tetragonal FeBaSi (P4/nmm, tetragonal) by ML-r2SCAN+rVV10 → magnetization M 0.001 μB/atom
orthorhombic TaLuBa₄O₈ (Cmmm, orthorhombic) by ML-r2SCAN shifted to the HSE06 gap → zero-frequency electronic birefringence Δn(0) 0.0186